Estimates for ideal, clean interfaces

Task: estimate the ML-predicted r2SCAN+rVV10 result for PtCoO2(0001) on top of NbGa3(001).
Answer: work of separation 5.31 J/m²

Q: What does ML-predicted r2SCAN+rVV10 give for cubic C(111) on top of CaSb2O6(11-20)?
A: The work of separation is 3.94 J/m².

Q: What does ML-predicted r2SCAN+rVV10 give for the Ir(111)/MoSi-terminated Mo3Si(001) interface (remark: this method has passed no lab check, and failed one on pairs that react)?
A: The work of separation is 4.83 J/m².

Q: What does ML-predicted r2SCAN+rVV10 give for Pnnm RuAs2(010) on I-42d CuAlTe2(103)?
A: The work of separation is 1.03 J/m².

Q: What does ML-predicted r2SCAN+rVV10 give for P63/mmc Ti2AlC(0001) on Pm-3n Cr3Si(100)?
A: The work of separation is 4.75 J/m².

Q: What does ML-predicted r2SCAN+rVV10 give for Hf2S(0001) on top of MgO(100) (remark: this method failed a lab check: work of separation)?
A: The work of separation is 1.32 J/m².

Task: estimate the ML-predicted r2SCAN+rVV10 result for FeRh(100) on top of Ti2InN(0001).
Answer: work of separation 4.3 J/m²

Q: What does ML-predicted r2SCAN+rVV10 give for ZrSi2(010) on top of MgSiN2(010) (remark: this method failed a lab check: work of separation)?
A: The work of separation is 2.85 J/m².

Q: What does ML-predicted r2SCAN+rVV10 give for the In(101)/ZnGa2O4(001) interface (remark: this method failed a lab check: a work of adhesion's change between two substrates)?
A: The work of separation is 0.93 J/m².

Task: estimate the ML-predicted r2SCAN+rVV10 result for Ni(001) on Sr-ended SrVO3(001) (cubic perovskite structure) (remark: this method has passed no lab check, and failed one on pairs that react).
Answer: work of separation 1.38 J/m²

Q: What does ML-predicted r2SCAN+rVV10 give for P41212 Ti5Si4(101) on F-43m YNiBi(110) (remark: this method failed a lab check: work of separation)?
A: The work of separation is 2.41 J/m².

Task: estimate the ML-predicted r2SCAN+rVV10 result for HfIr3(111) on top of PaIr3(100).
Answer: work of separation 5.08 J/m²